Calculated results with some random noise added

| formula | case | method | remark | complex binding energy, Sc_Hf(-1) + Sr_Hf(0) → Sc_Hf–Sr_Hf(-1) [eV] |
|---|---|---|---|---|
| monoclinic HfO2 | Sc at a Hf site paired with Sr in place of one Hf atom | approximate HSE06 | the host may rearrange around Sc_Hf–Sr_Hf(-1); the host may rearrange around Sr_Hf(0) | 0.72 |